ML estimates for possibly hypothetical materials

YCo3B2(0001) slab (P6/mmm) / ML-r²SCAN / surface energy: 2.57 J/m²
YAgSb2(001) slab (P4/nmm) / ML-r²SCAN / surface energy: 0.77 J/m²